These notes report only estimates from a machine-learned model of what the named methods would give, not calculations or measurements. Some random noise has been added.

The estimated HSE06 value of the pair dissociation energy (energy needed to split the neutral pair into isolated neutral defects) for a defect pair in SiGe, ordered as zinc blende (the real alloy is random) with Fe at an interstitial site next to an extra C atom between lattice sites is about 1.4 eV.
For a pair of adjacent defects in SiGe (F-43m) comprising one Pt atom in an interstitial position and H at a site normally held by Si, the estimated HSE06 neutral-pair binding energy is 2.6 eV.
Note that the estimated HSE06 incremental interstitial binding energy for Si containing the Li interstitial attached to a monovacancy with three Sb substituted in its first shell (remark: all defects neutral) is 1.2 eV.
For the vacancy-dopant cluster binding energy (amount by which the neutral cluster lies below all its isolated neutral parts) of the dopant-decorated vacancy BTe2V in silicon, estimated HSE06 yields 6.58 eV.
The estimated HSE06 prediction for the full dissociation energy (cost of separating the cluster into a vacancy and individual dopants, all neutral) of a dopant-vacancy complex of composition Sb2Sn2V in Si is about 4.8 eV.
Going by estimated HSE06, the trapping energy (energy released when the neutral cluster binds one more neutral interstitial) for Nb at an interstitial site attached to a cluster of four C substituted next to a vacancy in silicon should be about 3.7 eV.
For the nearest-neighbour pair of Br substituting for Si and O at an interstitial site in SiGe, ordered as zinc blende (the real alloy is random) (remark: all defects neutral), the defect-defect binding energy expected from estimated HSE06 is about 1.0 eV.
In this work, the total vacancy-dopant binding energy for the vacancy-centred SSn3V cluster in Ge (remark: all defects neutral) at the estimated HSE06 level is 3.69 eV.
Our estimated HSE06 estimate of the incremental binding energy (separate cluster and interstitial minus the combined complex, all neutral) for a vacancy with one Sn on neighbouring lattice sites in Si after capturing an extra N atom between lattice sites is 3.7 eV.
Note that the estimated HSE06 neutral-pair binding energy for an extra Fe atom between lattice sites as a nearest neighbour of the B_i defect in SiGe, ordered as zinc blende (the real alloy is random) is 2.40 eV.
According to estimated HSE06, the neutral-pair binding energy (positive when the pair is more stable than its separate neutral parts) for the nearest-neighbour pair of a single In atom replacing Si and an interstitial Sc atom in SiGe (F-43m) equals about 1.76 eV.
Property: neutral-pair binding energy (positive when the pair is more stable than its separate neutral parts); system: a pair of adjacent defects in silicon comprising the Ru-on-Si substitution and W at a site normally held by Si; estimated HSE06 value: 0.99 eV.
